A fitted model's guesses:

Calculations on silver hexafluorotitanate(10-11) (R-3, No. 148) (from the bulk band edges) with ML-r²SCAN+rVV10 yield an electron affinity of 4.60 eV.
With ML-r²SCAN+rVV10, we obtain for Hg3 Mg1 Te4 (I-42m, No. 121) a C11 of 50 GPa.
Calculations on Cl6 Cr1 Sb1 (P-1, No. 2) with ML-r²SCAN+U+rVV10 shifted to the HSE06 gap yield an estimated E_onset − E_g of 0.154 eV.
With ML-DFT (r2SCAN), we obtain for Cu3Se2F2 (P21/c) an energy of cohesion of 3.45 eV/atom.